# Estimates from a network trained on simulations for materials that may not exist

According to ML-PBEsol, the (21-31) surface of MgAu4Zn3 (space group R-3m) has a work function of 4.51 eV.